A fitted model's guesses for known or invented materials:

Crystal & Symmetry & Case & Functional & Remark & Result \\
\hline
F-terminated diamond(111) with a HfSi2 overlayer & - & - & ML-r²SCAN & - & areal energy density of the interface -4.22 J m⁻² \\
(11-20)-oriented Sc5Ge3B surface & P63/mcm, No. 193 & - & ML-RPBE & - & RPBE adsorption energy of O -2.67 eV \\
Hf & P6/mmm, No. 191 & ruthenium dissolved at low concentration & ML-r²SCAN & - & solution energy E_sol (elemental solute reference) 0.36 eV \\
W2CrPd9 & P4/mmm, No. 123 & - & ML-r²SCAN & - & estimated band-gap energy 0.00 eV \\
Li(110) on top of rutile-structured TiO2(100) & - & - & ML-r2SCAN+rVV10 & this method failed a lab check & W_sep 1.78 J m⁻² \\
amorphous Si67Y25Al8 oxynitride with 49% N & - & - & ML-r2SCAN with HSE06's shift & a learned potential made the glass; this method failed a lab check & estimated Tauc gap energy E_T 4.66 eV \\
glassy Al0.46Sr0.45Si0.09O1.32 & - & - & ML-r²SCAN & a learned potential made the glass & estimated bandgap with tail states 3.80 eV \\
Zn8Si8Sb15Te & C2, No. 5 & - & ML-HSEsol & - & estimated band-gap energy 0.00 eV \\
AgMg(110) on top of La-terminated La2SiO5(010) & - & - & ML-r2SCAN+rVV10 & this method failed a lab check & W_sep 0.93 J m⁻² \\
AlNi7 & Fm-3m, No. 225 & Ni–Al antisite pair, charge: 0 & ML-r²SCAN & - & formation energy of a close antisite pair 0.36 eV \\
AgNbO3–Ba0.5Ca0.5HfO3 heterointerface, (001) orientation, at the in-plane lattice constant of BaSnO3 & - & - & an ML model of a dielectric-dependent hybrid + spin-orbit coupling & this method failed a lab check & valence band discontinuity ΔE_v (positive if higher in AgNbO3) 1.13 eV \\
(10-14)-oriented NaScTe2 surface & R-3m, No. 166 & - & ML-r²SCAN & - & ionization potential (IP) 4.96 eV \\